ML-r2SCAN gives Ba2Cu2GaAlO7 (Ima2) an effective mass of a hole (m*h) of 2.7 m_e.
ML-r2SCAN predicts that Pb2P2Se6 (R-3) has an effective mass of a hole (m*h) of 0.9 m_e.
ML-r2SCAN+rVV10 predicts that KZnPuTe3 (Cmcm) has an effective mass of a hole (m*h) of 0.8 m_e.
ML-r2SCAN gives K2Al2Sb2O9 (P-3c1) an effective mass of a hole (m*h) of 5 m_e.
ML-r2SCAN predicts that Sc3NS3 (Pnma) has an effective mass of a hole (m*h) of 0.8 m_e.
ML-r2SCAN+U gives Bi3GaO6 (Cmc21) an effective mass of a hole (m*h) of 2.7 m_e.
ML-r2SCAN gives Rb2NaF3 (C2/c) an effective mass of a hole (m*h) of 12 m_e.
ML-r2SCAN+rVV10 predicts that KUI6 (C2/m) has an effective mass of a hole (m*h) of 1.7 m_e.